Ge2 O5 Sr1 (space group P-1, triclinic), (110) face, from the bulk band edges by ML-HSE06 → ionization energy 7.75 eV
B2 Ca1 S4 (space group I-4, tetragonal), (211) face by ML-r2SCAN+rVV10 → surface energy 0.53 J/m2
interface between La3Cd and a-HfSiO4 by ML-r2SCAN (remark: a learned potential made the glass) → unrelaxed work of separation 2.58 J/m²
Gd1 Nb1 O6 Re1 (space group P-1, triclinic), (001) face by ML-r2SCAN → ionization energy 4.15 eV
Ba1 Mn1 S6 Si2 (space group C2/c, monoclinic), (001) face, from the bulk band edges by ML-r2SCAN → ionization energy 5.48 eV
Ba1 C2 O6 Zn1 (space group Pmc21, orthorhombic), V_{O} by ML-HSE06 (remark: further charges may be stable) → transition level above valence band (+1/0) 2.43 eV
interface between AlFe and a-SiO2 by ML-r2SCAN (remark: a learned potential made the glass) → unrelaxed work of separation 0.70 J/m²
CdS0.0625Se0.3125Te0.625/Zn0.1875Mg0.8125S0.0625Te0.9375 heterostructure (substrate: GaSb(110)) by ML-HSE06+SOC (remark: this method failed a lab check) → electron barrier from the first layer into the second 1.18 eV
Ga1 Hf3 Os4 (space group I4/mmm, tetragonal), (101) face by ML-r2SCAN → surface energy 2.95 J/m2
Sc1 Zr2 (space group P6/mmm, hexagonal), (10-11) face by ML-RPBE → adsorption energy of HCOO by RPBE -3.56 eV
Si0.8Ba0.15Y0.05O0.91N0.61 glass by ML-r2SCAN+rVV10 (remark: a learned potential made the glass) → density 3.36 g/cm³
Na(110) on Hf-ended SrHfO3(010) (orthorhombic perovskite structure) by ML-r2SCAN+rVV10 (remark: this method failed a lab check) → work of separation 0.81 J/m²
Fe2 Ga2 Nd1 (space group I4/mmm, tetragonal), (001) face by ML-r2SCAN → work function 2.46 eV
Ca3Fe3B4 (space group P2/m) by ML-r2SCAN → predicted band gap 0.00 eV
Ge1 Hf1 Ta2 (space group Cmcm, orthorhombic), (111) face by ML-r2SCAN+rVV10 → work function 4.28 eV
O8 P2 Rb1 V1 (space group C2/m, monoclinic) by ML-r2SCAN+U and HSE06 → static permittivity 10.8